By comparison, the ML-estimated thermal conductivity of CdSn₀.₆Ge₀.₄P₂ is 6.7 W/(m K).